Estimates from a network trained on simulations for real and hypothetical materials (not calculations).

## ordered Ba₀.₈₇₅Sr₀.₁₂₅PtTeO₆ (#149)
ML-DFT (r2SCAN) results
bulk elastic modulus: 97 GPa

## Ca₄Y₂WO₈F₄ (#2)
ML-r²SCAN+rVV10 results
bulk elastic modulus: 121 GPa